Rough figures, taken from calculations and perturbed at random.

Within approximate HSE06 hybrid DFT, the E_b for (C_i–C_i)¹⁻ from C_i¹⁻ + C_i⁰ (positive = bound) for interstitial C next to interstitial C in diamond cubic Si (Fd-3m) comes to about 2.7 eV.
Property: E_b for (Sc_Hf–V_O)²⁻ from Sc_Hf¹⁻ + V_O¹⁻ (positive = bound); system: a defect pair of a Sc-on-Hf substitution and the O vacancy (Sc_Hf–V_O) in HZO (Pc, alloy with ordered site occupancy); approximate HSE06 hybrid DFT value: 0.25 eV.
Going by approximate PBE0, the E_b for (C_B–V_B)¹⁻ from C_B¹⁺ + V_B²⁻ (positive = bound) for a defect pair of a C-on-B substitution and the B vacancy (C_B–V_B) in c-boron nitride should be 1.28 eV.
If you need the E_b for Fermi level in the middle of the gap (positive = bound) for a defect pair of a F-on-O substitution and the O vacancy (F_O–V_O) in beta-gallium oxide (C2/m), approximate HSE06 hybrid DFT gives -0.8 eV.
For a defect pair of a Ca-on-Ga substitution and a Ti-on-Ga substitution (Ca_Ga–Ti_Ga) in beta-gallium oxide, approximate HSE06 hybrid DFT gives the E_b for Fermi level at the conduction band minimum (positive = bound) as -0.16 eV.
Approximate r2SCAN meta-GGA | Ta on Hf's site next to Zr on Hf's site in HfO2 (Pca21) (remark: some electrons of Ta_Hf–Zr_Hf(-4) may be the host's own; some electrons of Ta_Hf(-4) may be the host's own) | E_b for (Ta_Hf–Zr_Hf)⁴⁻ from Ta_Hf⁴⁻ + Zr_Hf⁰ (positive = bound) | 0.57 eV
The short answer is that the approximate r2SCAN meta-GGA E_b for (Al_Si–V_O)¹⁺ from Al_Si¹⁻ + V_O²⁺ (positive = bound) for Al on Si's site next to a vacancy of O in Si2N2O (Cmc21) is 2.19 eV.
For reference, the approximate HSE06 hybrid DFT E_b for Fermi level at the conduction band minimum (positive = bound) for a defect pair of a Ca-on-Al substitution and a Li-on-Al substitution (Ca_Al–Li_Al) in wurtzite aluminum nitride (P6_3mc) is -0.7 eV.
Result for Hf on Si's site next to a vacancy of Si in alpha-quartz SiO2 (P3221) (remark: Hf_Si–v_Si(-4) can rearrange into a lower defect; Hf_Si–v_Si(-4) has rearranged away from the named sites; Hf_Si–v_Si(-4) may not be converged; Hf_Si–v_Si can rearrange into a lower defect; v_Si(-4) may not be converged), approximate HSE06 hybrid DFT level, E_b for (Hf_Si–V_Si)⁴⁻ from Hf_Si⁰ + V_Si⁴⁻ (positive = bound): about 1.6 eV.
When interstitial H next to interstitial O in diamond cubic Si (Fd-3m) is treated with approximate HSE06 hybrid DFT, the E_b for Fermi level at the valence band maximum (positive = bound) is about 0.20 eV.
